1. monolayer ZrSe2 on TiSe2: ML-r2SCAN+rVV10 with HSE06 band edges (remark: this method failed a lab check) n-type barrier height 0.54 eV
2. monolayer ZrSe2 on Nb2CS2: ML-r2SCAN+rVV10 with HSE06 band edges (remark: this method failed a lab check) n-type barrier height 0.74 eV
3. single-layer MoS2 in contact with Ga(010): ML-r2SCAN+rVV10 with HSE06 band edges (remark: this method failed a lab check) n-type barrier height 0.53 eV
4. single-layer BiOI in contact with Y(0001): ML-r2SCAN+rVV10 with HSE06 band edges (remark: this method failed a lab check) n-type barrier height -0.76 eV
5. monolayer SnO on Co(0001): ML-r2SCAN+rVV10 with HSE06 band edges (remark: this method failed a lab check) n-type barrier height 1.58 eV
6. single-layer SnO in contact with Cu(111): ML-r2SCAN+rVV10 with HSE06 band edges (remark: this method failed a lab check) n-type barrier height 1.47 eV
7. single-layer InSe in contact with ZrSiSe: ML-r2SCAN+rVV10 with HSE06 band edges (remark: this method failed a lab check) n-type barrier height 0.83 eV
8. single-layer ZrS2 in contact with Sn(101): ML-r2SCAN+rVV10 with HSE06 band edges (remark: this method failed a lab check) n-type barrier height 0.32 eV